{"formula": "PbZnF5", "sg": "C2/c, monoclinic", "xc": "ML-r2SCAN shifted to the HSE06 gap", "real part of the refractive index for E ∥ c at 589 nm": 1.8}